Estimated by a model fitted to DFT

estimated r²SCAN gives migration of the carbon interstitial in rutile germanium oxide (q = -2) a migration barrier of 1.89 eV.